Predictions of a model fitted to DFT for real and hypothetical materials (not calculations):

ML-HSE06+D3 run on CsLiWSe4 (I-4) finished: ΔE_f = -0.85 eV/atom
an ML model of a dielectric-dependent hybrid + spin-orbit coupling run on Sr0.5Pb0.5Zr0.75Ti0.25O3/KTa0.75Sb0.25O3 heterojunction, coherently strained to (001)-oriented SrZr0.5Hf0.5O3 (remark: this method failed a lab check) finished: valence-band edge of Sr0.5Pb0.5Zr0.75Ti0.25O3 above that of KTa0.75Sb0.25O3 = 0.92 eV
ML-r2SCAN0 run on MgZn7Pd8F48 (P-1) finished: ΔE_f = -1.99 eV/atom
ML-DFT-r2SCAN run on La6Ag5Al (Cmmm), (110) slab finished: work function Φ = 2.83 eV
ML-DFT-r2SCAN run on PtAgGd2 (C2/m) finished: ΔE_f = -0.79 eV/atom
ML-r2SCAN+rVV10 run on rhombohedral CaCO3(10-11)/tetragonal CuBSe2(101) interface (remark: this method failed a lab check) finished: work of separation (WoS) = 0.72 J m⁻²
ML-DFT-r2SCAN run on CoRh2Se4 (Fd-3m), Co and Rh on each other's sites, charge: 0 finished: total energy change on exchanging the positions of two nearby atoms = 0.79 eV
ML-r2SCAN+rVV10 with HSE06 band edges run on hexagonal BeO(10-10)/cubic ZnAl2O4(110) junction finished: valence-band edge of BeO above that of ZnAl2O4 = -0.20 eV
ML-r2SCAN+rVV10 run on NaMg2AlS4 (Pmn2_1), (111) slab finished: ionization potential = 5.72 eV
ML-DFT-r2SCAN run on Ge2MoN4 (R3m) (remark: without LO-TO splitting) finished: highest phonon wavenumber at q = 0 (without LO–TO splitting) = 842 1/cm
ML-DFT-r2SCAN run on C9H12BIO5 (P-1) finished: predicted energy band gap = 3.55 eV
ML-r2SCAN0 run on KGd(CO3)2 (R-3) finished: static relative permittivity = 7.4
ML-r2SCAN+rVV10 run on Be2Ge5Ir2Ru2 (P2_1/c), temperature: 300 finished: Tr(κ_L)/3 of the isotopically pure material at 300 K (BTE, r2SCAN functional) = 4.1 W/(m·K)
ML-DFT-r2SCAN run on Zr5Mn4P4 (I4/m) finished: predicted energy band gap = 0.00 eV
ML-r2SCAN+U run on CaAs2(PO4)2 (C2/c) finished: ΔE_f = -2.27 eV/atom
ML-DFT-r2SCAN run on beta-hafnium metal, isolated Pt solute atom finished: solution enthalpy referenced to the pure solute element = -1.52 eV
an ML model of a dielectric-dependent hybrid + spin-orbit coupling run on SrHfO3/Ba0.5Sr0.5TiO3 on SrTiO3(001) (remark: this method failed a lab check) finished: valence-band edge of SrHfO3 above that of Ba0.5Sr0.5TiO3 = -0.76 eV
ML-r2SCAN+rVV10 with HSE06 band edges run on AgTeF5 (Cc), tellurium on the fluorine site (remark: further charges may be stable) finished: (0/+) thermodynamic transition level above the valence band edge = 1.69 eV
ML-DFT-r2SCAN run on Ag8Hf4(AsO4)(PO4)7 (P1), (010) surface, from the bulk band edges finished: ionization potential = 6.52 eV
ML-r2SCAN+rVV10 run on In10Cu4SnTe10 (P1), (13-2) slab finished: work function Φ = 4.54 eV
ML-r2SCAN+rVV10 run on Au(111)/Ca-terminated orthorhombic perovskite-type CaSnO3(010) interface (remark: this method failed a lab check) finished: interfacial cleavage energy = 0.81 J m⁻²
ML-r2SCAN+rVV10 with HSE06 band edges run on Pd(111)/Al2O3(01−12) (corundum type) interface finished: n-type SBH = 4.69 eV
ML-r2SCAN+rVV10 run on tetragonal Ga2AsP(100) [zincblende (110)]/TiO2(100) (P4_2/mnm) interface (remark: this method failed a lab check) finished: work of separation (WoS) = 0.49 J m⁻²
ML-r2SCAN with HSE06 band edges run on barium monoaluminate (Fd-3m), substitutional nitrogen impurity at the oxygen site, in the growth that favours it most (remark: further charges may be stable) finished: formation energy (E_F = E_g/2) = 1.82 eV